Estimates, from a fitted model

ML-estimated room-temperature thermal conductivity [W/m·K]:
S3Y 4.08
AgBi0.6Y0.4SeO [P4/nmm, No. 129] 0.67
Al2Fe2S5 3.15
RhFeSb [F-43m] 19.8
BaGeIn2S6 [R3, No. 146] 0.84
H7WIO10 1.16
Zr0.61Ti0.39CoSb 12.1
F16FeNa4Yb3 2.31